Surrogate-model predictions for known or invented materials.

When silver magnesium fluoride (Ag2Mg3F8) (space group C2/m) is calculated with ML-r²SCAN, the shear modulus is 16.4 GPa.

We ran an ML model of a dielectric-dependent hybrid with spin–orbit coupling on the interface of La0.5Y0.5Al0.25Ga0.75O3 with Ba0.5Ca0.5HfO3 on a (001) KTaO3 substrate (remark: this method failed a lab check) and found that its electron barrier from the first layer into the second is -0.38 eV.

We ran ML-r2SCAN+rVV10 with HSE06 band edges on the α-Al (100)/cubic BeS (110) contact (remark: this method failed a lab check) and found that its electron barrier is 1.37 eV.

When the 1L-WSe2–a-Sr0.7Hf0.3O1.3 interface is calculated with ML-r2SCAN with hybrid band edges (remark: a learned potential made the glass; this method failed a lab check), the electron barrier is 2.87 eV.